Surrogate-model predictions for materials that may not exist

We ran ML-r2SCAN+rVV10 on a bilayer of TaOV2 (remark: this method failed a lab check) and found that its ideal work of separation is 0.451 J/m2.
When a bilayer of HfNBr is calculated with ML-r2SCAN+rVV10 (remark: this method failed a lab check), the ideal work of separation is 0.254 J/m2.
When a bilayer of CdPSe3 is calculated with ML-r2SCAN+rVV10 (remark: this method failed a lab check), the ideal work of separation is 0.249 J/m2.
When a bilayer of Ir2TlTe3 is calculated with ML-r2SCAN+rVV10 (remark: this method failed a lab check), the ideal work of separation is 0.588 J/m2.
When a bilayer of S2PO5(OH) is calculated with ML-r2SCAN+rVV10 (remark: this method failed a lab check), the ideal work of separation is 0.198 J/m2.
We ran ML-r2SCAN+rVV10 on bilayer CeTe2 (remark: this method failed a lab check) and found that its ideal work of separation is 0.368 J/m2.
When bilayer CrAgP2Se6 is calculated with ML-r2SCAN+rVV10 (remark: this method failed a lab check), the ideal work of separation is 0.262 J/m2.
We ran ML-r2SCAN+rVV10 on bilayer Cu2WS4 (remark: this method failed a lab check) and found that its ideal work of separation is 0.274 J/m2.
When a bilayer of TaCoSe4 is calculated with ML-r2SCAN+rVV10 (remark: this method failed a lab check), the ideal work of separation is 0.345 J/m2.
We ran ML-r2SCAN+rVV10 on a bilayer of HfTiO4 (remark: this method failed a lab check) and found that its ideal work of separation is 0.418 J/m2.
When a bilayer of AcTe is calculated with ML-r2SCAN+rVV10 (remark: this method failed a lab check), the ideal work of separation is 0.347 J/m2.
When a bilayer of CoSe is calculated with ML-r2SCAN+rVV10 (remark: this method failed a lab check), the ideal work of separation is 0.380 J/m2.
We ran ML-r2SCAN+rVV10 on a bilayer of HfAsHO3 (remark: this method failed a lab check) and found that its ideal work of separation is 0.341 J/m2.
When a bilayer of Ti5Sb2S4 is calculated with ML-r2SCAN+rVV10 (remark: this method failed a lab check), the ideal work of separation is 0.401 J/m2.
When bilayer HgBi2S4 is calculated with ML-r2SCAN+rVV10 (remark: this method failed a lab check), the ideal work of separation is 0.501 J/m2.
When a bilayer of TaI3 is calculated with ML-r2SCAN+rVV10 (remark: this method failed a lab check), the ideal work of separation is 0.232 J/m2.